formula  theory  unrelaxed work of separation [J/m²]
Sn(101)–monolayer BiOBr interface  ML-r2SCAN+rVV10  0.26